{"formula": "Ir(111)/CaTiO3(100)", "xc": "ML-r2SCAN+rVV10 with HSE06 band edges", "electron barrier height [eV]": 0.51}
{"formula": "Zn(0001)/CaCO3(10−14)", "xc": "ML-r2SCAN+rVV10 with HSE06 band edges", "electron barrier height [eV]": 3.49}
{"formula": "K(110)/ThO2(111)", "xc": "ML-r2SCAN+rVV10 with HSE06 band edges", "electron barrier height [eV]": 1.07}
{"formula": "Pd(111)/Sr-ended SrHfO3(010)", "xc": "ML-r2SCAN+rVV10 with HSE06 band edges", "electron barrier height [eV]": 3.20}